ML estimates for known or invented materials (not simulated directly):

Compound & Symmetry & System & Method & Energy to exchange two nearby atoms [eV] \\
\hline
GeSiS3 & P21/c & Ge and Si on each other's sites, charge: 0 & ML-r2SCAN+rVV10 & 1.68 \\
Tl$_2$SnTeSe$_4$ & I4/mcm & one tellurium and one tin atom with their lattice sites swapped, charge: 0 & ML-r2SCAN+rVV10 & 1.44 \\
1:2 ordered perovskite Ba$_3$CoNb$_2$O$_9$ & - & one cobalt and one niobium atom with their lattice sites swapped, charge: 0 & ML-r2SCAN+U & 1.25 \\
HfTaP2 & P63/mmc & P and Ta on each other's sites, charge: 0 & ML-DFT (r2SCAN) & 5.68 \\
Ga$_8$Sb$_7$N & F-43m & one antimony and one gallium atom with their lattice sites swapped, charge: 0 & ML-DFT (r2SCAN) & 1.35 \\
Ba$_2$SrPbS$_4$ & Imma & one barium and one sulfur atom with their lattice sites swapped, charge: 0 & ML-r2SCAN+rVV10 & 7.45 \\
CdMg$_3$S$_4$ & P-43m & one cadmium and one magnesium atom with their lattice sites swapped, charge: 0 & ML-DFT (r2SCAN) & -0.03 \\
Ir$_3$Pt$_2$P$_2$ & Cmcm & one phosphorus and one iridium atom with their lattice sites swapped, charge: 0 & ML-DFT (r2SCAN) & 2.85 \\
Bi3NiO6 & P1 & Ni and Bi on each other's sites, charge: 0 & ML-DFT (r2SCAN) & 1.23 \\
Sc$_3$Sn$_2$Al & P4/mmm & one aluminum and one tin atom with their lattice sites swapped, charge: 0 & ML-DFT (r2SCAN) & 0.16 \\
Ti$_6$Fe$_{15}$Ge$_9$B$_7$ & Fm-3m & one boron and one germanium atom with their lattice sites swapped, charge: 0 & ML-DFT (r2SCAN) & 1.98 \\
MoPt2Cu & P4/mmm & Cu and Pt on each other's sites, charge: 0 & ML-DFT (r2SCAN) & 0.45 \\
Ag$_2$CdGeSe$_4$ & I-42m & one silver and one cadmium atom with their lattice sites swapped, charge: 0 & ML-DFT (r2SCAN) & 0.13 \\
Ca4Zr2TiO10 & Ibam & Ca and Ti on each other's sites, charge: 0 & ML-DFT (r2SCAN) & 2.00 \\
SiAs$_2$Se$_7$ & P2/c & one selenium and one silicon atom with their lattice sites swapped, charge: 0 & ML-r2SCAN+rVV10 & 2.28 \\
Fe$_2$Co$_3$Sb & P-3m1 & one cobalt and one antimony atom with their lattice sites swapped, charge: 0 & ML-r2SCAN+rVV10 & 1.04 \\
Ba$_8$Sn$_2$Sb & C2/m & one antimony and one barium atom with their lattice sites swapped, charge: 0 & ML-DFT (r2SCAN) & 2.27 \\
La$_2$CdZrS$_6$ & P2$_1$/c & one cadmium and one zirconium atom with their lattice sites swapped, charge: 0 & ML-DFT (r2SCAN) & 0.63 \\
Y$_2$Fe$_2$C$_3$ & C2/m & one iron and one yttrium atom with their lattice sites swapped, charge: 0 & ML-DFT (r2SCAN) & 4.45 \\
Mo$_2$SiB$_2$ & P4/mbm & one silicon and one molybdenum atom with their lattice sites swapped, charge: 0 & ML-DFT (r2SCAN) & 3.66 \\
SrThS$_3$ & Pnma & one strontium and one thorium atom with their lattice sites swapped, charge: 0 & ML-DFT (r2SCAN) & 1.34 \\
AlSiCN & P3m1 & one silicon and one carbon atom with their lattice sites swapped, charge: 0 & ML-DFT (r2SCAN) & 8.52 \\
Ag3Pt2Zn2Ge4 & Immm & Ge and Pt on each other's sites, charge: 0 & ML-DFT (r2SCAN) & 0.86 \\
Ta$_2$NbRh & Ama2 & one rhodium and one tantalum atom with their lattice sites swapped, charge: 0 & ML-DFT (r2SCAN) & 1.26 \\